Machine-learning estimates for known or invented materials (not first-principles results)

Ca3SnTeS4 (Cmcm)
functional: ML-hybrid DFT (HSE06)
ε_∞: 5.10